Surrogate-model predictions

HfO2 in Pca21, S on O's site next to Y on Hf's site by ML-estimated HSE06 -> binding energy of the complex for Fermi energy at mid-gap (positive = bound) 0.09 eV